Machine-learning estimates, not calculations

compound, space group, system, theory, remark, result
Cu2O, Pn-3m, "interstitial cobalt diffusion, cuprite, charge +2", ML-estimated HSE06, -, migration enthalpy 0.38 eV
"Hf0.5Zr0.5O2 in hafnia's polar orthorhombic form, with Hf and Zr in alternate (001) planes", -, substitutional Cd on the Hf site as a nearest neighbour of the Cu_Hf substitutional defect, ML-HSE06, shallow levels aren't counted, -1/-2 level relative to the VBM 1.25 eV
monoclinic HfO2, -, nearest-neighbour pair of a single N interstitial and the Lu_Hf substitutional defect, estimated HSE06, -, binding energy when E_F lies at mid-gap -0.04 eV
4H-SiC, -, boron substituting for carbon beside silver at a carbon site, surrogate HSE06, -, binding energy at E_F = mid-gap 0.65 eV
alpha-Al2O3, R-3c, lutetium at an aluminum site paired with a H_i interstitial, surrogate HSE06, -, pair binding energy (Lu_Al(0) + H_i(+1) → Lu_Al–H_i(+1)) 0.27 eV
monoclinic Ga2O3, -, Co_i defect and the Ba_Ga substitutional defect on neighbouring sites, ML-HSE06, shallow levels aren't counted, location of ε(+2/+1) above the valence band edge 0.65 eV
wurtzite BeO, P63mc, Ni interstitial adjacent to the P_O substitutional defect, ML-estimated HSE06, -, neutral complex dissociation energy 3.42 eV
monoclinic ZrO2, P21/c, Sc_Zr-W_Zr complex, ML-predicted HSE06, -, binding energy (positive if they attract) (Fermi level at the conduction band's bottom) -0.13 eV
YOF, R-3m, "Ru migration by the interstitial mechanism, rhombohedral, charge +1", estimated r2SCAN, -, migration enthalpy 1.98 eV
molybdenite (MoS2), P63/mmc, copper at a molybdenum site next to selenium in place of one sulfur atom, ML-estimated HSE06, -, pair binding energy at total charge -3 -0.03 eV
cubic diamond (C), -, defect pair of tin on a lattice site and vanadium at an interstitial site, ML-predicted DFT-HSE06, -, binding energy (positive if they attract) (Sn_C(0) + vanadium_i(0) → Sn_C–vanadium_i(0)) 1.42 eV
α-quartz SiO2, P3221, F_O-P_O pair, ML-predicted HSE06, -, "binding energy, neutral complex from neutral partners 4.31 eV"
zinc-blende InP, -, P substituting for In directly beside Cu at an interstitial site, ML-predicted HSE06, shallow levels aren't counted, transition level above valence band (+3/+1) 0.39 eV
wurtzite ZnO, P63mc, Ca on the Zn site paired with a N_i interstitial, surrogate HSE06, shallow levels aren't counted, location of ε(0/-1) above the valence band edge 1.79 eV
Ru, P63/mmc, "chromium hopping via vacancies, hcp, on Ru's site, paired with a vacancy of Ru", estimated r2SCAN, -, migration barrier 2.15 eV
TiSi2, Fddd, "Bi migration by the vacancy mechanism, C54, on Si's site, paired with a vacancy of Si", surrogate r2SCAN, -, migration barrier 1.38 eV
rock-salt MgO, -, one P atom in place of a host O atom with the B-on-Mg substitution as its nearest neighbour, estimated HSE06, shallow levels aren't counted, +2/+1 transition level relative to the CBM (downward) 4.56 eV
garnet Y3Al5O12, -, diffusing C interstitials carrying total charge +4, ML-r2SCAN, -, long-range migration barrier 1.4 eV
Si3N4, P63/m, "Cr on interstitial sites, q = 0, β-phase", surrogate HSE06, -, hopping barrier for long-range diffusion 0.31 eV
rutile GeO2, P42/mnm, Ni_Ge-Y_Ge pair, estimated HSE06, shallow levels aren't counted, depth of the +1/0 level below the CBM 3.37 eV
hexagonal La2O3, -, complex of arsenic at an oxygen site and nitrogen at an oxygen site, surrogate HSE06, shallow levels aren't counted, transition level for +6/+4 relative to the VBM 1.46 eV
bulk 2H-WSe2, -, missing tungsten atom beside silicon on the selenium site, ML-HSE06, shallow levels aren't counted, +1/0 level relative to the VBM 0.15 eV
zinc-blende CdTe, -, 1NN complex of Na at an interstitial site with a single Si atom replacing Cd, ML-HSE06, -, reaction energy gain for Si_Cd(0) + Na_i(+1) → Si_Cd–Na_i(+1) 0.25 eV
NiSi2, Fm-3m, "B hopping via vacancies, fluorite-type, on Ni's site, paired with a vacancy of Ni", estimated r2SCAN, -, hopping barrier for long-range diffusion 2.69 eV
rutile TiO2, -, nearest-neighbor pair of strontium replacing a titanium atom and magnesium in place of one titanium atom, estimated HSE06, -, binding energy (positive if they attract) (Mg_Ti(-2) + Sr_Ti(0) → Mg_Ti–Sr_Ti(-2)) 0.41 eV
diamond cubic Si, Fd-3m, Pd on Si's site next to interstitial Li, surrogate HSE06, -, binding energy (attraction positive) for Pd_Si(-1) + Li_i(+1) + e⁻ → Pd_Si–Li_i(-1) 0.9 eV
wurtzite GaN, -, nearest-neighbour configuration of the O interstitial and N on the Ga sublattice, ML-HSE06, -, binding energy of the pair in charge state -1 2.21 eV
zinc-blende GaAs, F-43m, nearest-neighbor pair of Y in place of one Ga atom and substitutional W on the Ga sublattice, ML-HSE06, -, neutral binding energy 0.13 eV
CaF2, Fm-3m, nearest-neighbor pair of a V_Ca vacancy and Zr substituting for Ca, ML-estimated HSE06, shallow levels aren't counted, transition level for +2/+1 relative to the VBM 1 eV
TaN, -, "Ni on N moving with a neighbouring V_N, WC-type", ML-r2SCAN, -, migration barrier 4.8 eV
bixbyite In2O3, Ia-3, Cu substituting for In next to Ge replacing an In atom, estimated HSE06, -, binding energy of the neutral pair 1.85 eV
tetragonal SrTiO3, -, Ca-on-Sr substitution and O at an interstitial site side by side, ML-predicted HSE06, -, binding energy of the pair in charge state +2 0.11 eV